Rough figures, taken from calculations and perturbed at random.

What does approximate HSE06 hybrid DFT give for the binding energy (neutral pair from neutral constituents, positive = bound) of the N-Y pair (N<sub>O</sub>–Y<sub>Zr</sub>) in monoclinic zirconium oxide (P2<sub>1</sub>/c)? 2.23 eV.
When the Cu-Ga pair (Cu<sub>Zn</sub>–Ga<sub>Zn</sub>) in ZnO (zinc(II) oxide) is treated with approximate HSE06 hybrid DFT, the trap level E<sub>t</sub> − E<sub>v</sub> (+1/0) is 2.28 eV.
For the energy barrier for three-dimensional migration of Cl migration by the interstitial mechanism in Y3Al5O12 (Ia-3d, garnet, charge +1), approximate r2SCAN meta-GGA yields about 1.10 eV.
The approximate HSE06 + SOC value of the valence band offset E<sub>v</sub>(In<sub>0.6875</sub>Ga<sub>0.3125</sub>P) − E<sub>v</sub>(In<sub>0.1875</sub>Ga<sub>0.8125</sub>As<sub>0.25</sub>P<sub>0.75</sub>) for the interface of In<sub>0.6875</sub>Ga<sub>0.3125</sub>P with In<sub>0.1875</sub>Ga<sub>0.8125</sub>As<sub>0.25</sub>P<sub>0.75</sub>, strained to GaAs (001) is -0.06 eV.
Our approximate HSE06 hybrid DFT estimate of the binding energy (neutral pair from neutral constituents, positive = bound) for the C-vacancy pair (C<sub>Si</sub>–V<sub>Ge</sub>) in zinc-blende Si<sub>0.5</sub>Ge<sub>0.5</sub> (ordered mixed crystal) (remark: C_Si–v_Ge(0) can rearrange into a lower defect; C_Si(0) can rearrange into a lower defect; v_Ge(0) can rearrange into a lower defect) is about 0.48 eV.
Entry for the Sn-on-Ga or Sn-on-In substitutional defect at the interface of In<sub>0.5</sub>Ga<sub>0.5</sub>P on (001) GaAs (0.78×10¹⁴ atoms/cm²): approximate r2SCAN meta-GGA energy to transfer the dopant from the In<sub>0.5</sub>Ga<sub>0.5</sub>P interior to the interface = about -0.14 eV.
For the Hf-Hf pair (Hf<sub>Ge</sub>–Hf<sub>Ge</sub>) in alpha-quartz germanium oxide (P3<sub>1</sub>21), the binding energy (neutral pair from neutral constituents, positive = bound) expected from approximate HSE06 hybrid DFT is about 0.08 eV.
The approximate HSE06 hybrid DFT binding energy (neutral pair from neutral constituents, positive = bound) for the Pt-Sb pair (Pt<sub>Si</sub>–Sb<sub>Si</sub>) in Si (elemental silicon) is 0.37 eV.
According to approximate r2SCAN meta-GGA, the band offset shift (GaP − Si) for GaP on Si(001) with Ge incorporated on Si sites at the interface (0.84×10¹⁴ atoms/cm²) equals about -0.01 eV.
Modelling C on O's site next to Hf on Al's site in alpha-Al2O3 (R-3c) (remark: C_O–Hf_Al(+5) may not be converged; the host may rearrange around C_O–Hf_Al(+5)) with approximate r2SCAN meta-GGA, one finds that the metastable trap level E<sub>t</sub> − E<sub>v</sub> (+6/+5) is -0.9 eV.
The metastable trap depth E<sub>c</sub> − E<sub>t</sub> (-1/-2) that approximate HSE06 hybrid DFT assigns to the Ga-Sc pair (Ga<sub>Hf</sub>–Sc<sub>Hf</sub>) in ordered Hf<sub>0.5</sub>Zr<sub>0.5</sub>O<sub>2</sub> (Pc, ordered mixed crystal) is 4.21 eV.
The approximate r2SCAN with HSE06 band edges prediction for the hole barrier height of a VPd<sub>3</sub> contact on InAs(110) (remark: this method failed its lab check) is about 1.00 eV.
The approximate r2SCAN with hybrid band edges conduction band offset E<sub>c</sub>(In<sub>0.6</sub>Al<sub>0.4</sub>O<sub>1.5</sub>) − E<sub>c</sub>(GaN) for amorphous In0.6Al0.4O1.5 on GaN (remark: a learned potential made the glass; this method failed a lab check: barrier for electrons) is -0.46 eV.
Estimated ΔE<sub>seg</sub> (deepest site) for Cl in Au at 400 K (approximate r2SCAN meta-GGA): about -0.64 eV.
Estimated conduction band offset E<sub>c</sub>(Si<sub>0.65625</sub>Ge<sub>0.34375</sub>) − E<sub>c</sub>(Si<sub>0.3125</sub>Ge<sub>0.6875</sub>) for the interface of Si<sub>0.3125</sub>Ge<sub>0.6875</sub> with Si<sub>0.65625</sub>Ge<sub>0.34375</sub>, strained to Si (001) (approximate HSE06 + SOC): -0.05 eV.
Result for migration of the P<sub>Si</sub>–V<sub>Si</sub> pair in SiC (carborundum) (P6<sub>3</sub>mc, 4H, charge state +1) (remark: The program warned of excitonic_instability at the lowest form or on the highest hop, so an electronic state may not be the lowest; At the highest saddle the closed shell isn't the lowest electronic state; If the spin changes on the way, to 2 unpaired electrons, the barrier in r2SCAN could be as low as 5.53 eV; If the spin changes on the way, to 2 unpaired electrons, the barrier in HSE06 could be as low as 6.24 eV), approximate r2SCAN meta-GGA level, maximum saddle-point energy of jumps in which the solute moves: about 6.49 eV.
